Output of a DFT surrogate for possibly hypothetical materials (not first-principles results)

RbPrSe4 [R3] by ML-r²SCAN+rVV10 → average electron effective mass 0.58 m_0
Pr4Ge3O12 [I-43d] by ML-r2SCAN meta-GGA → average electron effective mass 0.52 m_0
WGdN₃ [#146] by ML-r2SCAN meta-GGA → average electron effective mass 0.92 m_0
Lu₂GdLiRb₂Po₆ [#10] by ML-r²SCAN+rVV10 → average electron effective mass 0.57 m_0
ScO(NO3) [I4/m] by ML-r²SCAN+rVV10 → average electron effective mass 4.7 m_0
Sn₃Ge₂H₁₅S₅Cl₁₅ [#15] by ML-r²SCAN+rVV10 → average electron effective mass 1.30 m_0
InHg₂AgS₄ [#8] by ML-r²SCAN+rVV10 → average electron effective mass 0.090 m_0
Li2TiF6 [P42/mnm] by ML-r2SCAN meta-GGA → average electron effective mass 22.3 m_0
NbCrPO₆ [#102] by ML-r²SCAN+U → average electron effective mass 2.22 m_0
CoSnF₆·6H₂O [#2] by ML-r²SCAN+U+rVV10 → average electron effective mass 0.66 m_0
KLaMo2O8 [Pbcn] by ML-r2SCAN meta-GGA → average electron effective mass 4.1 m_0
Tl₆PoO₆ [#29] by ML-r2SCAN meta-GGA → average electron effective mass 0.65 m_0
URa₂Li₂S₅ [#12] by ML-r2SCAN meta-GGA → average electron effective mass 7.4 m_0
SrAlClO6 [P-31c] by ML-r2SCAN meta-GGA → average electron effective mass 0.90 m_0
AuCsP₂SeS₆ [#5] by ML-r²SCAN+rVV10 → average electron effective mass 1.30 m_0
PtC2N2H8Cl2 [P-1] by ML-r²SCAN+rVV10 → average electron effective mass 1.87 m_0
Au₂Na₈Te₅Cl₃₀ [#2] by ML-r2SCAN meta-GGA → average electron effective mass 4.9 m_0
Ti₄Mg₃BaO₁₂ [#107] by ML-r2SCAN meta-GGA → average electron effective mass 1.42 m_0
HfSe₂S [#11] by ML-r²SCAN+rVV10, without spin-orbit coupling → average electron effective mass 0.31 m_0
Zn5TeSe4 [I-4m2] by ML-r²SCAN+rVV10 → average electron effective mass 0.133 m_0
RhInO₃ [#14] by ML-r2SCAN meta-GGA → average electron effective mass 0.68 m_0
C₁₂H₈AgP₃O₅ [#2] by ML-r²SCAN+rVV10 → average electron effective mass 4.9 m_0
Al₂Te₃BrCl₂ [#12] by ML-r²SCAN+rVV10 → average electron effective mass 0.64 m_0
AgCu₃F₈ [#2] by ML-r2SCAN meta-GGA → average electron effective mass 8.4 m_0